Q: What does ML-HSE06 hybrid DFT give for Rh on the Cd site in AgCuCdSiS4 (No. 82) (remark: further charges may be stable)?
A: The E(-1/0) - E_VBM is 1.5 eV.

Task: estimate the ML-r2SCAN meta-GGA result for BaSr2WN4 (No. 61).
Answer: CBM effective mass 1.3 m0

Q: What does ML-r²SCAN+rVV10 give for C12H10ClF3O3 (No. 2)?
A: The CBM effective mass is 8 m0.

Q: What does ML-HSE06+SOC give for the In0.5Ga0.5As0.1875P0.8125–Zn0.1875Mg0.8125S0.5625Se0.4375 heterointerface (substrate: MgS0.875Se0.125(001)) (remark: this method failed a lab check)?
A: The hole barrier from the first layer into the second layer is 1.6 eV.

Q: What does ML-HSE06 hybrid DFT give for MoMnAs (No. 129)?
A: The predicted band-gap energy is 0.0 eV.

Q: What does ML-r2SCAN meta-GGA give for a Hf2Ti3Zr4(100) slab (No. 14)?
A: The work function is 3.4 eV.

Q: What does ML-r²SCAN+rVV10 give for monolayer MoS2 on NiTe2?
A: The unrelaxed separation energy per unit area is 0.3 J/m².

Task: estimate the ML-r²SCAN with hybrid band edges result for a-Al2S3 on a monolayer WSe2 substrate (remark: a learned potential made the glass; this method failed a lab check).
Answer: electron barrier from the semiconductor into the insulator 0.9 eV